Calculated results with some random noise added

Compound; Space group; System; Theory; Result
rutile TiO2; -; V_O-mediated S_O diffusion, 2+ charge state; approximate DFT-HSE06; 2D migration barrier in the (0 0 1) plane 1.41 eV
AlAs; F-43m; Mg migration by the interstitial mechanism, zinc-blende, charge +2; approximate DFT-HSE06; migration energy (E_m) for three-dimensional transport 0.92 eV